# Surrogate-model predictions for known or invented materials (not simulated directly)

We ran ML-r2SCAN on Ba16Li4Ga3B9N24 (space group #41) and found that its predicted band gap is 2.17 eV. We ran ML-r2SCAN on Cu2CdGeS4 (space group #82) and found that its static dielectric constant is 10.9. We ran ML-r²SCAN+rVV10 with HSE06 band edges on Fm-3m LaBi(100) on Pm-3m LaAlO3(110) (remark: this method failed a lab check) and found that its electron barrier is 0.78 eV. We ran ML-r²SCAN with HSE06's shift on non-crystalline Si0.45Bi0.38Ti0.17Ox (remark: a learned potential made the glass; this method failed a lab check) and found that its predicted Tauc gap is 4.07 eV. We ran ML-r²SCAN+rVV10 on YHf3TiO8 (space group #3) and found that its mean electron effective mass is 4.2 m_e. We ran ML-r2SCAN on Mg2In3CuNiSn3 (space group #40) and found that its formation energy is -0.10 eV/atom. When non-crystalline Y0.88Hf0.12Ox is calculated with ML-r²SCAN with HSE06's shift (remark: a learned potential made the glass; this method failed a lab check), the predicted Tauc gap is 5.28 eV. When Ga8Ge (space group #69) is calculated with ML-r2SCAN, the predicted band gap is 0.00 eV. When RbSm(MoO4)2 (space group #58) is calculated with ML-r2SCAN, the bulk modulus is 34.7 GPa. When BeZnMo2N4 (space group Cc) (carriers: electrons) is calculated with ML-HSE06 with spin-orbit coupling where it matters, over all directions, the mean electron effective mass is 0.72 m_e. We ran ML-HSE06 on the (010) surface of CaB2C2 (space group Pnnm) (from the bulk band edges) and found that its ionization energy is 1.86 eV. When a (2 0 1)-oriented Bi2Re3O12 surface (space group #123) is calculated with ML-PBEsol, the surface energy is 0.48 J/m2. When the (101) surface of CsSbP6N12 (space group P21/m) is calculated with ML-r²SCAN+rVV10, the ionization energy is 4.97 eV. We ran ML-r²SCAN on a learned potential's paths on N diffusing interstitially in Y2Ge2N3 (space group #12) (path: the easiest) and found that its migration barrier is 1.14 eV. When Sr2PdB3C3Bi (space group #174) is calculated with ML-r2SCAN, the formation energy is -0.46 eV/atom. When La on Ca's site in CaBi6V4O20 (space group P-1) (in the growth that favours it most) is calculated with ML-r²SCAN with HSE06 band edges (remark: further charges may be stable), the formation energy with Fermi level in mid gap is -0.69 eV.